Surrogate-model predictions

ML-r²SCAN+rVV10 gives the cubic MgAg(110)/tetragonal zirconium silicon selenide (001) interface a work of separation of 0.9 J/m².
ML-r²SCAN+rVV10 predicts that the cubic LaPt2(100)/tetragonal AlInP2(100) [zincblende (110)] interface (remark: this method failed a lab check: work of separation) has a work of separation of 1.9 J/m².
ML-r²SCAN+rVV10 gives Fm-3m CaO(100) on P-1 HfZrO4(001) [baddeleyite (001)] a work of separation of 1 J/m².
ML-r²SCAN+rVV10 predicts that P4/mmm NbRu(101) on Fm-3m Ni(100) has a work of separation of 4.9 J/m².
ML-r²SCAN+rVV10 predicts that the cubic nickel monoaluminide (110)/pyrite cobalt disulfide (100) interface has a work of separation of 1.6 J/m².
ML-r²SCAN+rVV10 predicts that the hexagonal titanium monoselenide (10-10)/tetragonal TiAlN2(110) [rock salt (100)] interface has a work of separation of 0.7 J/m².
ML-r²SCAN+rVV10 predicts that the titanium disilicide (001) [Fddd]/rhombohedral scandium chloride (0001) interface (remark: this method failed a lab check: work of separation) has a work of separation of 0.3 J/m².
ML-r²SCAN+rVV10 gives the tetragonal FeNi(101)/tetragonal hafnium dihydride (101) interface a work of separation of 3.2 J/m².